Estimated by a model fitted to DFT

[ML-predicted r2SCAN+rVV10] HfIr3(100) deposited on PrMg(111): work per unit area to separate the interface into two free surfaces = 4.17 J/m2
[ML-predicted r2SCAN+rVV10] Pm-3m Na3OCl(100) on P63/mmc LiO(10-12): work per unit area to separate the interface into two free surfaces = 1.19 J/m2
[ML-predicted r2SCAN+rVV10] Al(111) on TiB(101) (remark: this method has passed no lab check, and failed one on pairs that react): reversible work per unit area to separate the interface into two free surfaces = 3.02 J/m2
[ML-predicted r2SCAN+rVV10] P63/mmc V2AlC(10-10) on Pmn21 TaIrTe4(001): work per unit area to separate the interface into two free surfaces = 0.81 J/m2
[ML-predicted r2SCAN+rVV10] I4/mcm Pt3Ge(112) on Pna21 MgGeN2(010) (remark: this method failed a lab check: work of separation): work per unit area to separate the interface into two free surfaces = 2.29 J/m2
[ML-predicted r2SCAN+rVV10] Mo2N(001) deposited on CaTi2O4(001): work per unit area to separate the interface into two free surfaces = 2.36 J/m2
[ML-predicted r2SCAN+rVV10] hexagonal MoS2(0001) deposited on KNO3(11-20): work per unit area to separate the interface into two free surfaces = 0.25 J/m2
[ML-predicted r2SCAN+rVV10] PtSb(10-11) deposited on In(110): work per unit area to separate the interface into two free surfaces = 1.92 J/m2
[ML-predicted r2SCAN+rVV10] ScPd3(110) deposited on BaPdS2(110) (remark: this method failed a lab check: work of separation): work per unit area to separate the interface into two free surfaces = 1.67 J/m2
[ML-predicted r2SCAN+rVV10] Fm-3m Al(111) on F-43m ScNiBi(110) (remark: this method failed a lab check: work of separation): work per unit area to separate the interface into two free surfaces = 1.83 J/m2
[ML-predicted r2SCAN+rVV10] Ba2ZnBi2(010) deposited on ferroelectric orthorhombic ZrO2(100): work per unit area to separate the interface into two free surfaces = 0.82 J/m2
[ML-predicted r2SCAN+rVV10] P6322 Ni3N(0001) on P4/nmm LaCuOS(101) (remark: this method failed a lab check: work of separation): work per unit area to separate the interface into two free surfaces = 2.03 J/m2
[ML-predicted r2SCAN+rVV10] NdRhO3(100) deposited on cubic GaN(110): work per unit area to separate the interface into two free surfaces = 2.45 J/m2
[ML-predicted r2SCAN+rVV10] CuAlSe2(101) deposited on KZnF3(110): work per unit area to separate the interface into two free surfaces = 1.13 J/m2
[ML-predicted r2SCAN+rVV10] Pnma PtGe(001) on P42/mnm RuO2(100): work per unit area to separate the interface into two free surfaces = 1.49 J/m2
[ML-predicted r2SCAN+rVV10] NiB(010) deposited on WSi2(001): work per unit area to separate the interface into two free surfaces = 2.92 J/m2